## Fe(110) on KBr(001) (rock salt structure)
ML-r2SCAN+rVV10 with HSE06 band edges results
electron barrier: 1.86 eV

## Rh(111) on fluorite-type CaF₂(110)
ML-r2SCAN+rVV10 with HSE06 band edges results
electron barrier: 4.77 eV

## Pb(001) on B2O3(01−11) (trigonal boria structure)
ML-r2SCAN+rVV10 with HSE06 band edges results
electron barrier: 2.64 eV

## Cd(0001) on MgF2(101) (rutile structure)
ML-r2SCAN+rVV10 with HSE06 band edges results
electron barrier: 2.63 eV